Q: What does ML-r²SCAN+rVV10 give for BaCu$_{2}$O$_{2}$(100)/Al$_{2}$Ge$_{2}$O$_{7}$(11$\bar{1}$) (remark: this method failed a lab check)?
A: The work of separation W$_{sep}$ is 1.13 J m-2.

Task: estimate the ML-r²SCAN+rVV10 result for Pd(111)/Mg$_{3}$NF$_{3}$(100) (remark: this method failed a lab check).
Answer: work of separation W$_{sep}$ 1.40 J m-2

Task: estimate the ML-r²SCAN+rVV10 result for Tl$_{2}$BeF$_{4}$(001)/trigonal La$_{2}$O$_{3}$(0001) (remark: this method failed a lab check).
Answer: work of separation W$_{sep}$ 0.61 J m-2

Task: estimate the ML-r²SCAN+rVV10 result for IrGe(101)/Cu(111), coincidence cell 2 (remark: this method failed a lab check).
Answer: work of separation W$_{sep}$ 3.10 J m-2

Q: What does ML-r²SCAN+rVV10 give for La$_{2}$O$_{2}$Te(103)/CuAlS$_{2}$(101) (remark: this method failed a lab check)?
A: The work of separation W$_{sep}$ is 0.88 J m-2.

Q: What does ML-r²SCAN+rVV10 give for As$_{2}$Te$_{3}$(100)/Sc$_{2}$O$_{3}$(100) (remark: this method failed a lab check)?
A: The work of separation W$_{sep}$ is 0.64 J m-2.

Q: What does ML-r²SCAN+rVV10 give for tetragonal GeO$_{2}$(100)/BaTe$_{3}$(001) (remark: this method failed a lab check)?
A: The work of separation W$_{sep}$ is 0.40 J m-2.

Task: estimate the ML-r²SCAN+rVV10 result for Cmcm NiB(010) on C2/m Ga2O3(100) (remark: this method failed a lab check).
Answer: work of separation W$_{sep}$ 0.79 J m-2